Estimated by a model fitted to DFT

ML-predicted r2SCAN+rVV10 run on β-Ta₂N(0001)/trirutile MgSb₂O₆(101) stack (remark: this method failed a lab check: work of separation) finished: separation work = 4.1 J m-2